Values estimated by a neural network for known or invented materials (not calculations):

Crystal  Symmetry  System  Method  Remark  Result
amorphous Bi37B36Al16P11 oxide  -  -  ML-r2SCAN+rVV10  a learned potential made the glass  mean bond length 1.917 Å
La-Pd-Pb compound La2Pd2Pb  No. 127  -  ML-r2SCAN meta-GGA  -  states at the Fermi level 0.556 per eV per atom
Y6MnPo2  No. 189  -  ML-r2SCAN meta-GGA  -  magnetisation 0.113 T
Ca-Rh-In-Sn compound Ca2Rh3InSn4  No. 115  -  ML-r2SCAN meta-GGA  -  rms Fermi velocity 5.53 ×10⁵ m/s
amorphous W66Ti34  -  -  ML-r2SCAN meta-GGA  a learned potential made the glass  mean coordination 12.9
CrGeTe4  C2/m  -  ML-r2SCAN+U  -  Young's modulus 34.4 GPa
C2H8Li2N8S8  C2/c  -  ML-r2SCAN+rVV10  -  bulk over shear modulus 2.09
La-Ir-Ga compound LaIr6Ga4  No. 187  -  ML-r2SCAN meta-GGA  -  absorption of a small sphere in water (700 to 1350 nm) 4.63 μm²/μm³
Sr5In2Te2PtS7  No. 35  at 300 K  ML-r2SCAN+rVV10  -  lattice thermal diffusivity 1.02 mm²/s
vanadium molybdenum bismuth sulfide (V4MoBi9S)  No. 2  -  ML-r2SCAN+rVV10  -  elastic constant (C13) 28 GPa
CeGa3Co12NiAu15  Cm  -  ML-r2SCAN meta-GGA  -  resistivity times mean free path along best axis 14.7 ×10⁻¹⁶ Ω m²
MgZn2O3  P4/mmm  -  ML-HSE06 hybrid DFT  -  volume 9.72 Å³/atom
Y8P3TeS4  No. 166  -  ML-r2SCAN meta-GGA  -  universal anisotropy index 0.72
Mg3HgGe3P2O15  No. 41  at 300 K  ML-r2SCAN meta-GGA  -  lattice thermal conductivity 2.17 W/(m K)
nickel barium chromium oxide (NiBaCr2O8)  No. 119  -  ML-r2SCAN meta-GGA  -  largest longitudinal e 0.18 C/m²
LaAgIr2Pt14Au14  No. 8  -  ML-r2SCAN meta-GGA  -  absorption of a small sphere in water (400 to 700 nm) 16.1 μm²/μm³